Estimated by a model fitted to DFT

Ti (10-11) [P6<sub>3</sub>/mmc]/TaAs<sub>2</sub> (20-1) [C2/m] junction; surrogate r2SCAN+rVV10; work per unit area to separate the interface into two free surfaces: 4.6 J/m²
Ni<sub>3</sub>N (0001) [P6<sub>3</sub>22]/Li<sub>2</sub>S (110) [Fm-3m] junction; surrogate r2SCAN+rVV10 (remark: this method failed a lab check: work of separation); work per unit area to separate the interface into two free surfaces: 1.4 J/m²
SiO<sub>2</sub> (100) (rutile type)/Pb (111) interface; surrogate r2SCAN+rVV10 (remark: this method failed a lab check: a work of adhesion's change between two substrates); reversible work per unit area to separate the interface into two free surfaces: 0.4 J/m²
Cu<sub>3</sub>Sn (100) [Pmmn]/GaS (0001) [P6<sub>3</sub>/mmc] junction; surrogate r2SCAN+rVV10 (remark: this method failed a lab check: work of separation); work per unit area to separate the interface into two free surfaces: 0.3 J/m²
Hf (10-11) [P6<sub>3</sub>/mmc]/Cd (10-11) [P6<sub>3</sub>/mmc] junction; surrogate r2SCAN+rVV10; work per unit area to separate the interface into two free surfaces: 3 J/m²
YPt<sub>3</sub> (110) [Pm-3m]/LiI (100) [Fm-3m] junction; surrogate r2SCAN+rVV10 (remark: this method failed a lab check: work of separation); work per unit area to separate the interface into two free surfaces: 1.1 J/m²
Pt<sub>3</sub>Si (11-1) [C2/m]/ZrMo<sub>2</sub> (111) [Fd-3m] junction; surrogate r2SCAN+rVV10; work per unit area to separate the interface into two free surfaces: 5.4 J/m²
GaSb (111)B [F-43m]/ThSe<sub>2</sub> (001) [Pnma] junction; surrogate r2SCAN+rVV10; work per unit area to separate the interface into two free surfaces: 1 J/m²
TiGa<sub>3</sub> (112) [I4/mmm]/TaB (010) [Cmcm] junction; surrogate r2SCAN+rVV10; work per unit area to separate the interface into two free surfaces: 4.2 J/m²
Ba<sub>3</sub>P<sub>4</sub> (110) [Fdd2]/CsCl (110) [Pm-3m] junction; surrogate r2SCAN+rVV10; work per unit area to separate the interface into two free surfaces: 0.5 J/m²
Pm-3m TiIr3(110) on Pnnm NiSb2(010); surrogate r2SCAN+rVV10; work per unit area to separate the interface into two free surfaces: 3.3 J/m²
R-3m MoB2(01-12) on R-3m Pt2Te3(0001); surrogate r2SCAN+rVV10; work per unit area to separate the interface into two free surfaces: 1.5 J/m²